ML estimates for known or invented materials

MgAg(110) (Pm-3m)/MgAl₂O₄(110) (Fd-3m) junction by ML-r²SCAN+rVV10 (remark: this method failed a lab check) -> work of separation W_sep 1.34 J/m^2